Machine-learning estimates, not calculations

Fd-3m Si(100) on Pnma YCrO3(001) by estimated r2SCAN+rVV10 => interface separation energy 2.47 J/m²